Surrogate-model predictions

ML-predicted HSE06 hybrid DFT gives Si-site Na neighboring N-site P in β-Si3N4 [P63/m] (remark: shallow levels aren't counted) a transition level ε(0/+) measured from the VBM of 1.87 eV. surrogate HSE06 hybrid DFT gives Mg on Ge's site next to interstitial Ni in rutile GeO2 [P42/mnm] an E_bind (positive if bound) for (Mg_Ge–Ni_i)′ formed from Mg_Ge′′ + Ni_i^{•} of 1.38 eV. ML-HSE06 hybrid DFT predicts that Al-site Be neighboring O-site C in corundum (Al2O3) has an E_bind (positive if bound) for neutral pair from neutral constituents of 2.75 eV. ML-r2SCAN meta-GGA predicts that Cu_i diffusion in bulk 2H-WSe2 (q=+1) has a migration barrier of 0.61 eV. ML-predicted HSE06 hybrid DFT predicts that Ca on Zn's site next to Mg on In's site in InGaZnO4 [P2/m] (an ordered alloy) (remark: shallow levels aren't counted) has an acceptor ionization energy (-/0) of 0.58 eV. ML-estimated HSE06 hybrid DFT predicts that a C interstitial neighboring a Cu interstitial in sphalerite (ZnS) has an E_bind (positive if bound) for (C_i–Cu_i)^{••} formed from C_i^{•} + Cu_i^{•} of 0.13 eV. ML-HSE06 hybrid DFT predicts that Be-site La neighboring a Co interstitial in wurtzite BeO [P63mc] (remark: shallow levels aren't counted) has a transition level ε(2-/0) measured from the VBM of 8.16 eV. surrogate HSE06 hybrid DFT gives Hf-site Fe neighboring O-site P in monoclinic HfO2 (remark: shallow levels aren't counted) a transition level ε(6+/7+) measured from the VBM of 0.02 eV. ML-estimated HSE06 hybrid DFT gives Si-site Ti neighboring Si-site vanadium in 4H-SiC an E_bind (positive if bound) for neutral pair from neutral constituents of 0.21 eV. ML-HSE06 hybrid DFT gives Al-site Be neighboring Al-site In in 2H-AlN an E_bind (positive if bound) for (Be_Al–In_Al)^{×} formed from Be_Al^{×} + In_Al^{×} of 0.09 eV. ML-predicted r2SCAN meta-GGA gives Re_i diffusion in orthorhombic YF3 (q=+2) a migration barrier of 1.88 eV. estimated HSE06 hybrid DFT gives Ga-site Nb neighboring the Ga self-interstitial in wurtzite GaN [P63mc] an E_bind (positive if bound) for (Nb_Ga–Ga_i)^{×} formed from Nb_Ga^{×} + Ga_i^{•} + e⁻ of 1.57 eV. surrogate HSE06 hybrid DFT gives Ca on B's site next to O on N's site in h-BN [P63/mmc] (remark: shallow levels aren't counted) a donor ionization energy (0/+) of 4.59 eV. estimated HSE06 hybrid DFT predicts that Cl on O's site next to interstitial Cu in monoclinic ZrO2 [P21/c] has an E_bind (positive if bound) for neutral pair from neutral constituents of 1.08 eV. ML-estimated HSE06 hybrid DFT gives Si-site Be neighboring Si-site Sn in sinoite (Si2N2O) an E_bind (positive if bound) for neutral pair from neutral constituents of 0.58 eV. ML-predicted HSE06 hybrid DFT predicts that Zn-site Ge neighboring Zn-site Mg in zincite (ZnO) has an E_bind (positive if bound) for (Ge_Zn–Mg_Zn)^{••} formed from Ge_Zn^{••} + Mg_Zn^{×} of 0 eV. ML-estimated HSE06 hybrid DFT gives Mo-site Ga neighboring Mo-site Ga in molybdenite (MoS2) [P63/mmc] (remark: shallow levels aren't counted) a transition level ε(2-/-) measured down from the CBM of 0.95 eV. ML-estimated HSE06 hybrid DFT gives Si-site B neighboring O-site S in tetragonal HfSiO4 [I41/amd] an E_bind (positive if bound) for neutral pair from neutral constituents of 2.13 eV. surrogate HSE06 hybrid DFT predicts that Si-site B neighboring Si-site Li in zincblende Si0.5Ge0.5 [F-43m] (ordered alloy) has an E_bind (positive if bound) for neutral pair from neutral constituents of 0.41 eV. ML-estimated HSE06 hybrid DFT predicts that Ni on Ga's site next to a vacancy of Ga in β-Ga2O3 [C2/m] has an E_bind (positive if bound) for (Ni_Ga–V_Ga)′′′ formed from Ni_Ga′ + V_Ga′′ of -0.25 eV. ML-estimated HSE06 hybrid DFT predicts that O-site N neighboring a Cu interstitial in α-quartz SiO2 (remark: shallow levels aren't counted) has a transition level ε(+/2+) measured from the VBM of 0.73 eV. surrogate HSE06 hybrid DFT predicts that In-site Sn neighboring a Co interstitial in zincblende InP has an E_bind (positive if bound) for (Sn_In–Co_i)^{••} formed from Sn_In^{•} + Co_i^{•} of -0.37 eV. ML-predicted HSE06 hybrid DFT predicts that Ba on Sn's site next to Fe on Sn's site in α-SnO [P4/nmm] (remark: shallow levels aren't counted) has a transition level ε(0/+) measured from the VBM of 0.35 eV. estimated HSE06 hybrid DFT gives N on O's site next to a vacancy of Hf in HfZrO4 [Pc] (an ordered alloy) an E_bind (positive if bound) for (N_O–V_Hf)′′ formed from N_O′ + V_Hf′ of 2.58 eV. ML-estimated HSE06 hybrid DFT predicts that a substitutional Ag impurity neighboring a substitutional N impurity in diamond-cubic Ge (remark: shallow levels aren't counted) has a transition level ε(2-/-) measured from the VBM of 0.72 eV. ML-HSE06 hybrid DFT gives Zn on Ti's site next to a vacancy of O in anatase TiO2 [I41/amd] an E_bind (positive if bound) for (Zn_Ti–V_O)^{×} formed from Zn_Ti′′ + V_O^{••} of 0.78 eV. surrogate r2SCAN meta-GGA gives the S–vacancy pair moving on the As sublattice in zincblende GaAs (q=0) a migration barrier of 2.55 eV. ML-predicted HSE06 hybrid DFT gives Ca-site Zr neighboring the F self-interstitial in cubic CaF2 [Fm-3m] (remark: shallow levels aren't counted) a donor ionization energy (0/+) of 2.36 eV. estimated HSE06 hybrid DFT gives Mg on Ga's site next to Se on Sb's site in zinc-blende GaSb [F-43m] an E_bind (positive if bound) for (Mg_Ga–Se_Sb)^{×} formed from Mg_Ga′ + Se_Sb^{•} of 0.71 eV. ML-estimated HSE06 hybrid DFT gives Y on C's site next to interstitial Fe in C [Fd-3m] (remark: shallow levels aren't counted) a transition level ε(+/2+) measured from the VBM of 0.55 eV. ML-estimated HSE06 hybrid DFT predicts that Mg on In's site next to interstitial N in bixbyite In2O3 [Ia-3] (remark: shallow levels aren't counted) has a transition level ε(0/+) measured from the VBM of 1.9 eV. surrogate HSE06 hybrid DFT predicts that Cu-site Ti neighboring a H interstitial in cubic Cu2O [Pn-3m] (remark: shallow levels aren't counted) has a transition level ε(+/2+) measured from the VBM of 0.08 eV.